Calculated results with some random noise added

approximate HSE06 run on HfZrO4 [Pc], Li migration by the interstitial mechanism, ordered ferroelectric, charge +1 finished: migration barrier along [1 0 0] = 1.04 eV
approximate HSE06 run on ZB AsGa, Cu–Sn defect pair (CuGa–SnGa) (remark: at or just beyond a band edge in HSE06) finished: ε(0/+) − E_v = 0.2 eV
approximate HSE06 run on wurtzite GaN [P63mc], C on N's site next to Li on Ga's site (remark: C_N–Li_Ga(+3) can rearrange into a lower defect; C_N–Li_Ga can rearrange into a lower defect) finished: ε(+/3+) − E_v = 1.75 eV
approximate HSE06 run on beta-N₄Si₃ [P6₃/m], C–vacancy defect pair (CSi–VN) (remark: C_Si–v_N(-3) can rearrange into a lower defect; C_Si–v_N can rearrange into a lower defect; C_Si(-4) can rearrange into a lower defect; some electrons of C_Si(-4) may be the host's own; C_Si(-4) may not be converged) finished: complex binding energy (energy released on pairing) for n-type limit, E_F = E_c = -0.16 eV
approximate r2SCAN run on GeO2 [P42/mnm], Mn migration by the interstitial mechanism, rutile, charge +1, unpaired electrons: 4 (remark: At the lowest form or the saddle a carrier is only weakly bound, and spreads over much of the supercell) finished: migration barrier along [0 0 1] = 1.16 eV
approximate r2SCAN run on rock-salt MgO [Fm3̄m], Mg-vacancy-assisted migration of Mg-site Be, doubly negative finished: E_m (3D) = 1.83 eV
approximate HSE06 run on beta-Ga2O3 [C2/m], Be on Ga's site next to Be on Ga's site finished: complex binding energy (energy released on pairing) for Be_Ga⁻ + Be_Ga⁰ → (Be_Ga-Be_Ga)⁻ = 0.25 eV
approximate HSE06 run on cubic In₂O₃, Ge–Si defect pair (GeIn–SiIn) finished: complex binding energy (energy released on pairing) for neutral pair from neutral constituents = -0.32 eV
approximate HSE06 run on sphalerite (SZn), vacancy–vacancy defect pair (VZn–VZn) (remark: v_Zn–v_Zn can rearrange into a lower defect) finished: complex binding energy (energy released on pairing) for E_F = E_v + E_g/2 = -0.31 eV
approximate HSE06 run on zincite (OZn), Cu–vacancy defect pair (CuZn–VZn) finished: complex binding energy (energy released on pairing) for Cu_Zn⁰ + V_Zn²⁻ → (Cu_Zn-V_Zn)²⁻ = 0.09 eV
approximate HSE06 run on monoclinic HfO₂, Si–F defect pair (Si_Hf–Fᵢ) (remark: the host may rearrange around Si_Hf–F_i(0); Si_Hf–F_i can rearrange into a lower defect) finished: ε(−/0) − E_v = 0.97 eV
approximate HSE06 run on sinoite (N₂OSi₂), O–vacancy defect pair (ON–VN) (remark: some electrons of O_N(-3) may be the host's own; v_N can rearrange into a lower defect) finished: complex binding energy (energy released on pairing) for n-type limit, E_F = E_c = -0.4 eV
approximate HSE06 run on wurtzite AlN [P6₃mc], vacancy–H defect pair (V_N–Hᵢ) finished: ε(2−/−) − E_v = 5.09 eV
approximate HSE06 run on Si-I, Sb–Se defect pair (SbSi–SeSi) finished: complex binding energy (energy released on pairing) for Sb_Si⁺ + Se_Si⁺ → (Sb_Si-Se_Si)²⁺ = -0.8 eV
approximate r2SCAN run on wurtzite BeO [P6₃mc], Be-vacancy-assisted migration of Be-site Ca, doubly negative finished: (0 0 1) in-plane migration barrier = 2.46 eV
approximate HSE06 run on tungstenite (S₂W) [P6₃/mmc], Mo–O defect pair (MoW–OS) finished: complex binding energy (energy released on pairing) for E_F = E_v + E_g/2 = -0.04 eV
approximate HSE06 run on alpha-Al2O3 [R-3c], La on Al's site next to a vacancy of Al (remark: La_Al–v_Al(+2) can rearrange into a lower defect; the host may rearrange around La_Al–v_Al(+2); La_Al–v_Al(0) can rearrange into a lower defect; the host may rearrange around La_Al–v_Al(0); La_Al–v_Al can rearrange into a lower defect) finished: ε(0/2+) − E_v = 0.65 eV
approximate r2SCAN run on α-quartz O₂Si [P3₂21], Geᵢ diffusion, doubly positive finished: migration barrier along [0 0 1] = 0.85 eV
approximate HSE06 run on zinc-blende SiGe [F-43m], vacancy of Ge next to a vacancy of Si, an ordered alloy (remark: v_Ge–v_Si can rearrange into a lower defect; v_Ge(-1) can rearrange into a lower defect) finished: complex binding energy (energy released on pairing) for V_Ge⁻ + V_Si⁻ → (V_Ge-V_Si)²⁻ = 1.84 eV
approximate HSE06 run on tetragonal O₃SrTi [I4/mcm], Al–vacancy defect pair (AlTi–VO) (remark: sensitive to the host's soft mode; the perfect host can distort, which the reference lacks) finished: complex binding energy (energy released on pairing) for E_F = E_v + E_g/2 = -0.16 eV
approximate r2SCAN run on 3C-CSi [F4̄3m], Sᵢ diffusion, net charge 0 (remark: r2SCAN's barrier changed by +0.32 eV from the smaller supercell to the larger, so it may not be converged in the cell's size) finished: E_m (3D) = 1.31 eV
approximate HSE06 run on zinc-blende SeZn, In–N defect pair (InZn–NSe) finished: complex binding energy (energy released on pairing) for E_F = E_v + E_g/2 = 0.92 eV
approximate HSE06 run on monoclinic O₂Zr, Cl–F defect pair (ClO–FO) finished: complex binding energy (energy released on pairing) for Cl_O⁻ + F_O⁰ + e⁻ → (Cl_O-F_O)²⁻ = 0.2 eV
approximate HSE06 run on rhombohedral perovskite AlLaO₃, Mg–vacancy defect pair (MgAl–VLa) (remark: the host may rearrange around Mg_Al–v_La(+1); a lower state of Mg_Al–v_La(+1) may be missing) finished: complex binding energy (energy released on pairing) for Mg_Al⁰ + V_La⁺ → (Mg_Al-V_La)⁺ = 1.77 eV